Values estimated by a neural network for known or invented materials (not calculations)

[ML-r²SCAN+rVV10 with HSE06 band edges] single-layer WS2/Nb2CS2 (remark: this method failed a lab check): electron injection barrier = 1.76 eV
[ML-r²SCAN+rVV10] amorphous Sb49In32Zn19 oxide (remark: a learned potential made the glass): elastic modulus (E) = 102 GPa
[ML-r²SCAN] BaIr2In9 (space group P6/mmm): shear modulus μ = 34.8 GPa
[ML-r²SCAN with HSE06's shift] amorphous Si66Mg27P7 oxide (remark: a learned potential made the glass; this method failed a lab check): predicted Tauc gap = 6.55 eV
[ML-r²SCAN] CdIn4As4S(10-14) slab (space group R3m): ionization potential (IP) = 5.14 eV
[ML-r²SCAN+rVV10] WReTe4 bilayer (remark: this method failed a lab check): ideal work of separation = 0.343 J/m^2
[ML-r²SCAN+rVV10] Ca9Zn3Sb9Pd5 (space group Fdd2): shear modulus μ = 30.7 GPa
[ML-r²SCAN+rVV10 on a learned potential's paths] SiTe3 (space group Cmcm), migration of the silicon interstitial, path: the easiest: barrier height for migration = 0.57 eV